Learned estimates of DFT results for materials that may not exist.

ML-r2SCAN run on BaSrIrTaO6 in F-43m finished: predicted energy band gap = 2.01 eV
ML-r2SCAN run on Hf1 Ir1 Pd1 Ta7 Zn4 in Amm2 finished: B0 = 190 GPa
ML-r2SCANh run on K4SeO5 in P-1 (remark: without LO-TO splitting) finished: highest optical phonon frequency at Γ = 760 cm-1
ML-r2SCAN+rVV10 with HSE06 band edges run on PdF4 (010) (Fdd2)/MoS2 (0001) (P6_3/mmc) heterojunction, coincidence cell 2 finished: valence-band edge of PdF4 above that of MoS2 = -2.00 eV
ML-r2SCAN+rVV10 run on In4 K1 Na3 Te6(10-1) in C2/m finished: ionization potential (IP) = 4.55 eV
an ML model of a dielectric-dependent hybrid with spin–orbit coupling run on SrTiO3/BiAlO3 heterojunction, coherently strained to (001)-oriented KTa0.25Nb0.75O3 (remark: this method failed a lab check) finished: valence-band edge of SrTiO3 above that of BiAlO3 = -0.31 eV
ML-r2SCAN with HSE06 band edges run on Ga11 N1 O15 in P1, Ga-on-N antisite (Ga_N) (remark: further charges may be stable) finished: (-1/0) acceptor level above the valence band = 3.71 eV
ML-HSE06 with spin–orbit coupling run on Al0.5Ga0.5As0.3125Sb0.6875/InP heterojunction, coherently strained to (110)-oriented InP (remark: this method failed a lab check) finished: valence-band edge of Al0.5Ga0.5As0.3125Sb0.6875 above that of InP = 0.86 eV
ML-r2SCAN run on triclinic bismuth niobate(001) finished: ionization potential (IP) = 6.91 eV
ML-r2SCAN with HSE06 band edges run on As1 Cd1 P1 Si1 in Cc, Ag substituting for Cd (Ag_Cd), in the growth that favours it most (remark: further charges may be stable) finished: formation energy with the Fermi level at midgap = 0.25 eV
ML-r2SCAN run on Hg4 O5 Sr1(310) in I4/m finished: surface energy γ = 0.43 J/m²
ML-HSE06 run on Au1 Na1 Se3 Te1 in P2_1/m, F substituting for Se (F_Se) (remark: further charges may be stable) finished: (0/+1) donor level above the valence band = 0.28 eV
ML-r2SCAN run on Li1 Si1 Sm1 in P-62m (remark: without LO-TO splitting) finished: highest optical phonon frequency at Γ = 392 cm-1
ML-r2SCAN+rVV10 run on In(101) on Al-ended V2AlC(0001) (211 MAX structure) (remark: this method failed a lab check) finished: interface separation energy = 1.59 J/m²
ML-r2SCAN+rVV10 run on bismuth telluride in P-3m1 finished: effective mass of holes = 0.38 mₑ
ML-HSE06 run on Lu7Bi8AlO32 in C2, Cl on O's site (remark: further charges may be stable) finished: (0/+1) donor level above the valence band = 1.99 eV